tetragonal Ni6AlAs (112) surface [#123] by ML-r2SCAN => work function 4.9 eV
PbAgAsSe3 [Pmn21] by ML-HSE06 => estimated band gap 1.5 eV
monoclinic potassium aurate(III) [#14], point defect K_i by ML-r²SCAN with HSE06 band edges (remark: further charges may be stable) => transition level above valence band (+1/0) 2.5 eV
hexagonal InTaS2 (0001) surface [#187] by ML-r²SCAN+rVV10 => work function 3.7 eV
cubic LuGG [#230], point defect Mg_Lu by ML-r²SCAN with HSE06 band edges (remark: further charges may be stable) => transition level above valence band (0/-1) 1.3 eV
Pd(111)/anatase-structured TiO2(101) by ML-r²SCAN+rVV10 with HSE06 band edges => electron barrier 0.5 eV
triclinic Li4Ta3Fe3Sb2O16 [#1] by ML-r²SCAN+U (remark: without LO-TO splitting) => highest zone-center phonon 841 cm-1
trigonal BiAlSeO6 [#149] by ML-r2SCAN => electron effective mass 0.6 m_e